Surrogate-model predictions

Crystal, Symmetry, System, Functional, Binding energy (energy cost of separating the pair) for neutral defects [eV]
HfO2, Pca21, Si on O's site next to interstitial H, surrogate HSE06, 3.26